Compound  Space group  Theory  High-frequency dielectric constant ε∞
Ba₄Nd₂Pt₂O₁₁  P2  ML-r2SCANh  4.45